BaCuIrZn (R3m) by ML-r²SCAN -> least unscreened plasma energy over polarisations 2.55 eV
Ba<sub>2</sub>Mg<sub>2</sub>V (Immm) by ML-r²SCAN -> least unscreened plasma energy over polarisations 1.63 eV
Al<sub>3</sub>Ca<sub>7</sub>N<sub>2</sub> (Cmmm) by ML-r²SCAN -> least unscreened plasma energy over polarisations 2.39 eV
WZn<sub>8</sub> (I4/mmm) by ML-r²SCAN -> least unscreened plasma energy over polarisations 4.62 eV
Bi<sub>3</sub>GeNi<sub>12</sub> (R32) by ML-r²SCAN -> least unscreened plasma energy over polarisations 2.42 eV
La3PrNbB4 (I4/mcm) by ML-r²SCAN -> least unscreened plasma energy over polarisations 2.31 eV
Ba<sub>4</sub>Mg<sub>5</sub>Sr (P4/mmm) by ML-r²SCAN -> least unscreened plasma energy over polarisations 3.19 eV
AgBa<sub>2</sub>Pd<sub>3</sub>Zn<sub>4</sub> (P-4m2) by ML-r²SCAN -> least unscreened plasma energy over polarisations 3.29 eV
Mn3AuGa2 (Cmmm) by ML-r²SCAN -> least unscreened plasma energy over polarisations 3.29 eV
Ca3Hf3In6Sn4Pd6 (P-3m1) by ML-r²SCAN -> least unscreened plasma energy over polarisations 1.57 eV
Li2SnGe (P21/c) by ML-r²SCAN -> least unscreened plasma energy over polarisations 1.47 eV
Hg<sub>8</sub>InIr<sub>2</sub>Mn<sub>2</sub>Sr<sub>2</sub> (P1) by ML-r²SCAN -> least unscreened plasma energy over polarisations 2.13 eV
Ba2Ni5Rh4 (C2/m) by ML-r²SCAN -> least unscreened plasma energy over polarisations 2.02 eV
Ru<sub>3</sub>Si<sub>5</sub>Y<sub>2</sub> (Ibam) by ML-r²SCAN -> least unscreened plasma energy over polarisations 1.28 eV
AlCu<sub>2</sub>Mg (Pnma) by ML-r²SCAN -> least unscreened plasma energy over polarisations 3.97 eV
Tm6TiAl2V9Ni27 (Cmme) by ML-r²SCAN -> least unscreened plasma energy over polarisations 1.41 eV